Predictions of a model fitted to DFT:

With ML-r2SCAN+rVV10, we obtain for cubic YMg(110)/tetragonal AgAlS2(101) an interface dipole potential step ΔV of -0.49 eV.

Calculations on rhombohedral GeTe(11-20)/trigonal GaPO4(0001) with ML-r2SCAN+rVV10 yield an interface dipole potential step ΔV of -1.33 eV.

With ML-r2SCAN+rVV10, we obtain for orthorhombic Sb2S3(100)/orthorhombic Na2PtO2(001) an interface dipole potential step ΔV of 1.30 eV.

With ML-r2SCAN+rVV10, we obtain for orthorhombic LaGaO3(100)/tetragonal LiOH(001) an interface dipole potential step ΔV of 1.78 eV.